C11H12I2 (space group P41, No. 76) | ML-DFT (r2SCAN) | r2SCAN gap without the coupling 3.1 eV